Estimates for ideal, clean interfaces

cubic SrMg(100)/trigonal Ti2O(10-10) stack | ML-predicted r²SCAN+rVV10 | separation work: 2.39 J/m^2